{"formula": "CePdIn₄", "sg": "Cmcm", "xc": "ML-r²SCAN", "estimated band gap with spin-orbit coupling [eV]": 0.00}
{"formula": "Sr₃Cr₃Sn₂O₁₆", "sg": "Cm", "xc": "ML-r²SCAN+U", "estimated band gap with spin-orbit coupling [eV]": 2.44}
{"formula": "ZnFe₂HfO₆", "sg": "R3", "xc": "ML-HSE", "estimated band gap with spin-orbit coupling [eV]": 3.72}
{"formula": "Mg₄Pd₅Sn₄", "sg": "R3m", "xc": "ML-r²SCAN", "estimated band gap with spin-orbit coupling [eV]": 0.00}
{"formula": "K3MoO3F3", "sg": "R3", "xc": "ML-HSE", "estimated band gap with spin-orbit coupling [eV]": 5.52}
{"formula": "Mg₃FeAlGeO₈", "sg": "R3m", "xc": "ML-r²SCAN+U", "estimated band gap with spin-orbit coupling [eV]": 2.48}
{"formula": "NiAsSe₃", "sg": "C2/m", "xc": "ML-r²SCAN+rVV10", "estimated band gap with spin-orbit coupling [eV]": 0.40}
{"formula": "Mg3MnAu4", "sg": "P4/mmm", "xc": "ML-r²SCAN", "estimated band gap with spin-orbit coupling [eV]": 0.00}